Estimates for ideal, clean interfaces

P6/mmm HfB2(0001) on Fm-3m Co2MnSi(111)
functional: ML-r²SCAN+rVV10
work of separation: 5.09 J/m²

Fm-3m KI(100) on Fm-3m CsH(100)
functional: ML-r²SCAN+rVV10
work of separation: 0.17 J/m²

Im-3m W(100) on I4/mmm TiAl3(001)
functional: ML-r²SCAN+rVV10
work of separation: 4.86 J/m²

I4/mmm MoSi2(001) on P42/mnm MgTa2O6(100)
functional: ML-r²SCAN+rVV10
remark: this method failed a lab check: work of separation
work of separation: 1.38 J/m²

R-3m MgCN2(11-20) on R-3c InF3(10-14)
functional: ML-r²SCAN+rVV10
work of separation: 1.6 J/m²

Ca(001) on Sr2TiO4(001) (K2NiF4 type)
functional: ML-r²SCAN+rVV10
remark: this method failed a lab check: a work of adhesion's change between two substrates
work of separation: 0.76 J/m²

Cmcm HfSi2(010) on Fm-3m Ni(111)
functional: ML-r²SCAN+rVV10
work of separation: 4.73 J/m²

I4/mcm Hf2Si(211) on Pm-3m YMg(100)
functional: ML-r²SCAN+rVV10
work of separation: 2.46 J/m²

Be(0001) on CaO(001) (rock salt type)
functional: ML-r²SCAN+rVV10
remark: this method failed a lab check: a work of adhesion's change between two substrates
work of separation: 0.68 J/m²

Pm-3n Nb3Pt(111) on P42/nmc HfO2(101)
functional: ML-r²SCAN+rVV10
remark: this method failed a lab check: work of separation
work of separation: 2.35 J/m²

C2/m Ga2O3(100) on P212121 BaGeO3(001)
functional: ML-r²SCAN+rVV10
work of separation: 1.09 J/m²

Pm-3m HoTl(111) on F-43m CdTe(111)B
functional: ML-r²SCAN+rVV10
remark: this method failed a lab check: work of separation
work of separation: 1.58 J/m²